# ML estimates for known or invented materials

We ran ML-r2SCAN with HSE06 band edges on a C substitutional on Si (CSi) in zinc silicon arsenide (I-42d, no. 122) (in the growth that favours it most) (remark: further charges may be stable) and found that its formation energy E_f of the defect with charge 0 for a Fermi level at the top of the valence band is 2.09 eV.

When a Cl substitutional on Te (ClTe) in KNaTe (Pnma, no. 62) (in the growth that favours it most) is calculated with ML-r2SCAN+rVV10 with HSE06 band edges (remark: further charges may be stable), the formation energy E_f of the defect with charge 0 for a Fermi level at the top of the valence band is 1.17 eV.

When H at an interstitial site (H(i)) in silver indium tungstate (P2/c, no. 13) (in the growth that favours it most) is calculated with ML-r2SCAN with HSE06 band edges (remark: further charges may be stable), the formation energy E_f of the defect with charge 0 for a Fermi level at the top of the valence band is 1.91 eV.

We ran ML-r2SCAN with HSE06 band edges on a Si substitutional on Ga (SiGa) in chalcopyrite Ga0.5Al0.5P (in the growth that favours it most) (remark: further charges may be stable) and found that its formation energy E_f of the defect with charge 0 for a Fermi level at the top of the valence band is 1.09 eV.

When F on O's site in MgB2O4 (C2/c) (in the growth that favours it most) is calculated with ML-r2SCAN with HSE06 band edges (remark: further charges may be stable), the formation energy E_f of the defect with charge 0 for a Fermi level at the top of the valence band is 3.60 eV.

We ran ML-r2SCAN with HSE06 band edges on a native N interstitial (N(i)) in AsN9 (P21/c, no. 14) (in the growth that favours it most) (remark: further charges may be stable) and found that its formation energy E_f of the defect with charge 0 for a Fermi level at the top of the valence band is 2.62 eV.

We ran ML-r2SCAN with HSE06 band edges on Fe on Ga's site in GaAs (F-43m) (in the growth that favours it most) (remark: further charges may be stable) and found that its formation energy E_f of the defect with charge 0 for a Fermi level at the top of the valence band is 0.97 eV.

When Hg on the Mg site (HgMg) in CsAcMg2Hg2Te2Se4 (Cmc21, no. 36) (in the growth that favours it most) is calculated with ML-r2SCAN+rVV10 with HSE06 band edges (remark: further charges may be stable), the formation energy E_f of the defect with charge 0 for a Fermi level at the top of the valence band is -0.01 eV.

We ran ML-r2SCAN+rVV10 with HSE06 band edges on Ba on Cs's site in Cs35Th3Cu7Bi18 (R-3m) (in the growth that favours it most) (remark: further charges may be stable) and found that its formation energy E_f of the defect with charge 0 for a Fermi level at the top of the valence band is 0.76 eV.

When Li on Ca's site in Ca4Sb2O (I4/mmm) (in the growth that favours it most) is calculated with ML-r2SCAN+rVV10 with HSE06 band edges (remark: further charges may be stable), the formation energy E_f of the defect with charge 0 for a Fermi level at the top of the valence band is 0.84 eV.

We ran ML-r2SCAN with HSE06 band edges on a Mn substitutional on Sc (MnSc) in ordered Sc0.25Ga0.75N (Cm, no. 8) (in the growth that favours it most) (remark: further charges may be stable) and found that its formation energy E_f of the defect with charge 0 for a Fermi level at the top of the valence band is 0.05 eV.

We ran ML-r2SCAN with HSE06 band edges on Cl on O's site in Li2W2O7 (P-1) (in the growth that favours it most) (remark: further charges may be stable) and found that its formation energy E_f of the defect with charge 0 for a Fermi level at the top of the valence band is 1.63 eV.

We ran ML-r2SCAN+rVV10 with HSE06 band edges on a vacancy on the Te sublattice (VTe) in ordered Cd0.5Hg0.5Te (I-42d, no. 122) (in the growth that favours it most) (remark: further charges may be stable) and found that its formation energy E_f of the defect with charge 0 for a Fermi level at the top of the valence band is 1.40 eV.

When a C substitutional on Bi (CBi) in Y3Au3Bi4 (I-43d, no. 220) (in the growth that favours it most) is calculated with ML-r2SCAN+rVV10 with HSE06 band edges (remark: further charges may be stable), the formation energy E_f of the defect with charge 0 for a Fermi level at the top of the valence band is 4.42 eV.

We ran ML-r2SCAN+rVV10 with HSE06 band edges on I on Te's site in Ag2Ga2TeSe3 (C2) (in the growth that favours it most) (remark: further charges may be stable) and found that its formation energy E_f of the defect with charge 0 for a Fermi level at the top of the valence band is 1.65 eV.

When Ho on Ba's site in BaMg2P2 (P-3m1) (in the growth that favours it most) is calculated with ML-r2SCAN+rVV10 with HSE06 band edges (remark: further charges may be stable), the formation energy E_f of the defect with charge 0 for a Fermi level at the top of the valence band is 1.19 eV.